Machine-learning estimates, not calculations

SiC, Sr(Si) diffusing via V(Si) [+2], 3C / ML-predicted r2SCAN / kinetic barrier to long-range diffusion: 5.34 eV
rock-salt MgO, diffusing Cr interstitials, q = 0 / ML-estimated r2SCAN / activation energy for migration: 0.36 eV
ZnO (P63mc), vacancy-mediated Mo diffusion, wurtzite, on Zn's site, paired with a vacancy of Zn, charge -2 / estimated r2SCAN / energy barrier for diffusion (excluding formation): 1.39 eV
Si2N2O, C_N–V_N complex in the +2 charge state, orthorhombic / ML-r2SCAN / migration energy: 3.83 eV
α-Al2O3, interstitial Mn with charge +4 / estimated r2SCAN / migration enthalpy: 3.65 eV
LiTaO3 (R3c), interstitial Ar diffusion, rhombohedral, charge 0 / ML-estimated HSE06 / energy barrier for diffusion (excluding formation): 0.92 eV
wurtzite AlN, -1 state of Al-site Ta with an adjacent Al vacancy / estimated HSE06 / hopping barrier for long-range diffusion: 2.98 eV
orthorhombic YF3, F-site Se with an adjacent F vacancy [0] / ML-estimated r2SCAN / rate-limiting migration barrier: 1.38 eV
ZrO2, 0 state of the interstitial Zn atom, tetragonal / ML-predicted r2SCAN / migration barrier: 1.37 eV
α-quartz SiO2, interstitially diffusing N in charge state +1 / ML-r2SCAN / diffusion barrier: 1.48 eV
zinc-blende ZnTe, vacancy-mediated Re_Zn (V_Zn partner), q = -2 / ML-HSE06 / migration barrier: 1.73 eV
Y2O3, P interstitial [-1], bixbyite / ML-predicted r2SCAN / migration barrier: 1.46 eV
garnet Y3Al5O12, +2 state of Te(O) diffusing via V(O) / ML-predicted HSE06 / long-range migration barrier: 2.48 eV
HfO2, P_O + V_O complex in the +1 charge state, monoclinic / ML-HSE06 / migration barrier: 2.61 eV
YOF (R-3m), interstitial Na diffusion, rhombohedral, charge +1 / ML-predicted r2SCAN / migration enthalpy: 1.97 eV
HfSiO4 (I41/amd), mobile interstitial As carrying total charge +5, zircon-type / ML-estimated r2SCAN / energy barrier for diffusion (excluding formation): 1.48 eV